## film of Cu3Ca on Al2O3, with 2 interfacial O atoms per nm²
ML-r2SCAN results
remark: a learned potential made the glass; this method failed a lab check
metal gate effective work function: 3.6 eV